Estimates, from a fitted model

# ML-estimated linear coefficient of thermal expansion [10⁻⁶/K]; ML-estimated Debye temperature θ_D [K]; ML-estimated point of fusion [K]
Ag0.95BiSb0.95O0.05 | 18 149 693
Si2Rh | 9 391 1582
HfAg2C | 11 272 1702
P2Se2O9 | 16 399 779
Ba3V6N8O6 [P-3, No. 147] | 11 376 1460
BaLi0.3K0.7F2.8O0.1 | 28 316 1236
Rb3Bi4Cl3O18 | 29 215 807
Zr2OS | 10 383 2235
Ni0.1Co0.9Cr2O4 [Fd-3m, No. 227] | 7.5 567 2313
Zn3Pt3C | 11 256 1298
Ba3Gd2(PSe4)4 | 15 183 1196
Ho0.6Hf0.4C0.94 | 7.7 447 2955
Ca3CdTa2O9 | 10 429 2125
EuCrS3 | 11 330 1631
PtN [Fm-3m] | 4.9 297 1334
SrCu2Si1.2Ge0.8 | 15 370 1351
Mn(AsO2)2 | 11 299 949
Hf0.7Zr0.3 | 6.0 240 2156
KBr0.8Cl0.2 | 39 179 985
RbSiGaO4 | 12 370 1463
CdLi0.0285Ag0.9215As [I-4c2, No. 120] | 17 185 930
WNO2F3 | 26 198 497
Cd21Hf6Sb2 | 17 200 1151
Sn0.99Pb0.01 | 18 198 483